Estimates, from a fitted model

# ML-estimated elastic constant C44 [gigapascals]; ML-estimated thermal conductivity [W/(m K)]
Zr2Dy2O7 pyrochlore, 91 1.92
Al0.31Y0.69N, 97 4.21
Ag3MnGd3O7, 17.2 2.17
neodymium digermanate, 49.4 2.21
Mn2Cr (P6/mmm), 97 8.2
PdMgSr3O6, 63 2.29
phosphorus mononitride, 29.8 48.0
Zr3Cr6Ge6Os8, 114 5.6
CoCuPd, 82 83
Sn0.9Zr0.1O2, 96 32.3
Mn1.84Fe1.16Sn, 66 5.6
Zr0.51Y0.49, 31.2 16.0
Ti0.49V0.51, 39.5 19.5
Al0.8Co5.57Zn0.75W0.88, 107 13.8
V2Sc (Fd-3m), 23.3 14.4
Ag6CdCO6, 18.3 0.87